Values estimated by a neural network for known or invented materials.

Hf2O6Th in #14, calculated at 300 K
functional: ML-DFT (r2SCAN)
lattice thermal conductivity without isotope scattering: 4.2 W m-1 K-1

CaP4Si2Zn in #82, temperature: 300
functional: ML-DFT (r2SCAN)
average lattice thermal conductivity κ_L at 300 K without isotope scattering (Boltzmann transport equation, r2SCAN): 3.02 W m-1 K-1

CrSe6Y3 in #58
functional: ML-r2SCAN+rVV10
average lattice thermal conductivity κ_L at 300 K without isotope scattering (Boltzmann transport equation, r2SCAN): 1.95 W m-1 K-1

MgBr2·H2O in #62, calculated at 300 K
functional: ML-r2SCAN+rVV10
lattice thermal conductivity without isotope scattering: 1.82 W m-1 K-1

B3FO4 in #14, calculated at 300 K
functional: ML-DFT (r2SCAN)
lattice thermal conductivity without isotope scattering: 3.3 W m-1 K-1

Cl8GeMn3 in #166, calculated at 300 K
functional: ML-r2SCAN+U+rVV10
lattice thermal conductivity without isotope scattering: 1.88 W m-1 K-1

ordered Mg0.5Cd0.5Te in #164, calculated at 300 K
functional: ML-r2SCAN+rVV10
lattice thermal conductivity without isotope scattering: 1.26 W m-1 K-1

Ca3Cs2O5SiTe in #29, calculated at 300 K
functional: ML-DFT (r2SCAN)
lattice thermal conductivity without isotope scattering: 0.89 W m-1 K-1

ordered Sr3Zr2Te1.5S7.5 in #146
functional: ML-r2SCAN+rVV10
average lattice thermal conductivity κ_L at 300 K without isotope scattering (Boltzmann transport equation, r2SCAN): 0.81 W m-1 K-1

FOTm in #129, calculated at 300 K
functional: ML-DFT (r2SCAN)
lattice thermal conductivity without isotope scattering: 4.9 W m-1 K-1

Ca10O24P6S in #147
functional: ML-DFT (r2SCAN)
average lattice thermal conductivity κ_L at 300 K without isotope scattering (Boltzmann transport equation, r2SCAN): 1.26 W m-1 K-1

CaFIrO4Sr2 in #140, calculated at 300 K
functional: ML-DFT (r2SCAN)
lattice thermal conductivity without isotope scattering: 2.68 W m-1 K-1

B2CrLuO6 in #164, calculated at 300 K
functional: ML-r2SCAN+U
lattice thermal conductivity without isotope scattering: 14.1 W m-1 K-1

ordered MgSc6Se2.5S7.5 in #12
functional: ML-DFT (r2SCAN)
average lattice thermal conductivity κ_L at 300 K without isotope scattering (Boltzmann transport equation, r2SCAN): 4.8 W m-1 K-1

BaFeGa4O8 in P-1, at 300 K
functional: ML-DFT (r2SCAN)
lattice thermal conductivity without isotope scattering: 2.82 W m-1 K-1

Ba4Be3Zn3Hg2Se12 in C2/m, temperature: 300
functional: ML-r2SCAN+rVV10
average lattice thermal conductivity κ_L at 300 K without isotope scattering (Boltzmann transport equation, r2SCAN): 0.72 W m-1 K-1